Calculated results with some random noise added

| crystal | case | theory | result |
|---|---|---|---|
| B4 ZnO | Sn_Zn–Ag_Zn center | approximate HSE06 | pair binding energy (E_F at midgap, > 0 is attractive) 0.79 eV |
| 4H-SiC | Cl_C–Al_Si center | approximate HSE06 | pair binding energy (Al_Si (q = -1) + Cl_C (q = 0) ⇌ (Al_Si–Cl_C) (q = -1), > 0 is attractive) 0.47 eV |
| hexagonal BN | B_N–Al_B center | approximate HSE06 | (+1/0) charge transition level below the CBM 3.81 eV |
| ferroelectric orthorhombic HfO2 | V_O–Al_Hf center | approximate HSE06 | pair binding energy (Al_Hf (q = -1) + V_O (q = 0) ⇌ (Al_Hf–V_O) (q = -1), > 0 is attractive) 0.08 eV |